Formula, Space group, System, Theory, Remark, Result
orthorhombic K2ZnCl4, Pnma, (121) surface plane, ML-r2SCAN+rVV10, -, E_surf 0.26 J/m2
amorphous W65Ca35 oxide, -, -, ML-r2SCAN with HSE06's shift, a learned potential made the glass; this method failed a lab check, estimated Tauc band gap 4.49 eV
Ni(001) on BaO(110) (rock salt structure), -, -, ML-r2SCAN+rVV10 with HSE06 band edges, -, n-type SBH 0.67 eV
monoclinic SrMn8Cl18, P2/m, -, ML-r2SCAN+U+rVV10 and HSE06, -, ε_s 7.7
1T-TaSe2–1L SnSe interface, -, -, ML-r2SCAN+rVV10 with HSE06 band edges, this method failed a lab check, n-type SBH 1.45 eV
rhombohedral Rb4NiP2, R-3m, -, ML-G0W0 with spin-orbit coupling, -, estimated band gap 1.69 eV
orthorhombic CaAl4S7, Pmn21, -, ML-r2SCAN+rVV10, -, estimated band gap 3.86 eV
tetragonal YCu4B2Pt4, P-421m, -, ML-r²SCAN, -, modulus of elasticity in shear 58 GPa
tetragonal Cs4RbAu4, I4/m, -, ML-r²SCAN, -, intraband plasma frequency 1.90 eV
hexagonal Ag6MnTe4, P63mc, -, ML-r2SCAN+rVV10 and HSE06, -, ε_s 15.4
rhombohedral CeAlH6, R-3m, -, ML-HSEsol, -, heat of formation -0.40 eV/atom
P63/mmc Mg(10-11) on Pa-3 PdAs2(111), -, -, ML-r2SCAN+rVV10, this method failed a lab check, W_sep 2.23 J/m2
Sn(100) on SrO(001) (rock salt structure), -, -, ML-r2SCAN+rVV10, this method failed a lab check, W_sep 0.67 J/m2
"P43212 ZnP2(001) on P63/mmc MoTe2(0001), fit 2", -, -, ML-r2SCAN+rVV10 with HSE06 band edges, -, valence-band edge of ZnP2 above that of MoTe2 -0.01 eV
orthorhombic Y10Cu5Ni4Pb3, Amm2, -, ML-GGA-PBEsol, -, ρ(300 K) 79 μΩ cm
Sr2MgCd12S10O5, R-3, (10-14) surface, an ML model of the study of adsorption in HSE06 (starting from r2SCAN+rVV10's structures), -, ΔE_ads(CO) at the HSE06 level -0.57 eV